ZrP₂ (P6/mmm), P vacancy hopping, path: the easiest | ML-r2SCAN on a learned potential's paths | migration barrier 0.61 eV
Zn2GeTe4 (I-42m), at 300 K | ML-r2SCAN | lattice thermal conductivity κ_pure of isotopically pure material 4.6 W/mK
Al₃₈Y₁₇Zr₄₅ glass | ML-r2SCAN (remark: a learned potential made the glass) | per-atom formation energy -0.22 eV per atom
LaBi(100) contact to Sb₂Se₃(101) | ML-r2SCAN+rVV10 with HSE06 band edges (remark: this method failed a lab check) | electron barrier height 0.14 eV
Ag₃SbS₄ (Pmn2₁), (1 1 0) face, from the bulk band edges | ML-HSE06 | IP 6.14 eV
CsRbTa3Nb3O16 (Cmcm), at 300 K | ML-r2SCAN | lattice thermal conductivity κ_pure of isotopically pure material 2.53 W/mK
NdGe₂GaZr₂N₆ (P2₁/c) | ML-HSE06 (remark: 4f levels left out) | estimated bandgap 1.63 eV
interface between LaOs₂ and ZnO(000-1) | ML-r2SCAN | interfacial energy -4.34 J m⁻²
DyCu₂Al₃ (P6/mmm), (11-21) face | ML-r2SCAN | E_vac − EF 4.21 eV
bilayer Hf5P2Te4 | ML-r2SCAN+rVV10 (remark: this method failed a lab check) | separation energy per unit area 0.379 J m⁻²
SrHfSe₃ (Cc) | ML-r2SCAN+rVV10 | conduction-band effective mass 0.50 mₑ
amorphous SiAlOxNy (Si:Al = 93:7, O:N = 23:77) | ML-r2SCAN+rVV10 (remark: a learned potential made the glass) | density (d) 2.95 g/cm^3
DyAg(C₂O₄)(SO₄)·H₂O (C2/m) | ML-HSE06 (remark: 4f levels left out) | estimated bandgap 4.36 eV
K₃NbBiAs₃O₁₂ (P2₁/c) | ML-r2SCAN (remark: without LO-TO splitting) | highest Γ-point phonon frequency 951 cm⁻¹
ZnSnSe₃ (C222₁) | ML-HSE06 | estimated bandgap 1.69 eV
Y₈Al₂Te₃Pt₃ (R-3m), (10-14) face | ML-r2SCAN+rVV10 | surface energy γ 1.07 J m⁻²